Learned estimates of DFT results for real and hypothetical materials.

Q: What does ML-r²SCAN give for C2H11N9O8 in Cc (remark: without LO-TO splitting)?
A: The ω_max(Γ) is 3586 1/cm.

Task: estimate the ML-r2SCAN+rVV10 result for yttrium (0001) in contact with Al-terminated 211 MAX-type Ti2AlN (0001) (remark: this method failed a lab check).
Answer: work of separation 2.68 J/m^2

Task: estimate the ML-r²SCAN result for amorphous Te31Sb2S67 (remark: a learned potential made the glass).
Answer: ε(0) 14.0

Q: What does ML-HSE give for BiRhTe in P2_13?
A: The estimated E_gap is 0.44 eV.

Q: What does ML-HSE06 with spin–orbit coupling give for the junction between In0.375Ga0.625As0.3125Sb0.6875 and GaSb0.6875As0.3125 on a (001) InP substrate (remark: this method failed a lab check)?
A: The conduction band lineup (GaAs0.3125Sb0.6875 measured from In0.375Ga0.625As0.3125Sb0.6875) is 0.15 eV.

Task: estimate the ML-HSE06 with spin–orbit coupling result for the junction between In0.1875Al0.25Ga0.5625As0.3125Sb0.6875 and GaP0.1875As0.8125 on a (001) InP substrate (remark: this method failed a lab check).
Answer: valence band lineup (In0.1875Al0.25Ga0.5625As0.3125Sb0.6875 measured from GaAs0.8125P0.1875) 0.41 eV

Task: estimate the ML-HSE result for Na3LiPa4P4O4 in P4/nmm.
Answer: estimated E_gap 0.00 eV

Task: estimate the ML-r2SCAN+rVV10 result for As-Se-Bi glass (32 at.% Se and 29 at.% Bi, balance As) (remark: a learned potential made the glass).
Answer: mass density ρ_m 5.92 g/cm³

Task: estimate the ML-r2SCAN+rVV10 with HSE06 band edges result for cubic carbon (111) covered by cubic strontium sulfide (100), coincidence cell 2.
Answer: valence band lineup (SrS measured from C) -0.57 eV

Task: estimate the ML-r²SCAN result for AuMg4Pd2 in P4/mmm.
Answer: ΔH_f -0.60 eV per atom

Q: What does ML-r²SCAN give for SrScSi10 in Pmmm?
A: The plasma frequency ω_p is 4.56 eV.

Q: What does ML-r2SCAN+rVV10 give for Mn2O3 in Ibca (temperature: 300)?
A: The average LTC at 300 K excluding isotope scattering, from r2SCAN Boltzmann transport calculations is 14.7 W m⁻¹ K⁻¹.

Task: estimate the ML-HSE result for ordered Ga1.25Al1.75O4 in R3m.
Answer: estimated E_gap 3.72 eV

Q: What does ML-r²SCAN give for YNiSb in F-43m (temperature: 300)?
A: The average LTC at 300 K excluding isotope scattering, from r2SCAN Boltzmann transport calculations is 8.9 W m⁻¹ K⁻¹.

Q: What does an ML model of a dielectric-dependent hybrid with spin–orbit coupling give for the junction between LaY0.5Ga0.5O3 and LaSc0.75Al0.25O3 on a (001) LSAT substrate (remark: this method failed a lab check)?
A: The valence band lineup (LaGa0.5Y0.5O3 measured from LaAl0.25Sc0.75O3) is -0.13 eV.

Q: What does ML-r2SCAN+rVV10 with HSE06 band edges give for a tetragonal NbGa3 (101)/tetragonal gold(I) iodide (001) stack (remark: this method failed a lab check)?
A: The n-SBH is 1.35 eV.